Ti3MnRh2 (space group P4/mmm) / ML-r2SCAN meta-GGA / shear modulus μ 74 GPa
ScNi2Pd3 (space group P6/mmm) / ML-r2SCAN meta-GGA / shear modulus μ 63 GPa